Estimated by a model fitted to DFT

## alpha-Al2O3 (R-3c), Ca_Al-Sn_Al complex
estimated HSE06 hybrid DFT results
remark: shallow levels aren't counted
transition level above valence band (+1/0): 0.66 eV